Estimates for ideal, clean interfaces

cubic MgSe2(110) covered by cubic TbMg(110) / ML-estimated r2SCAN+rVV10 (remark: this method failed a lab check: work of separation) / work of separation (WoS): 2.62 J/m^2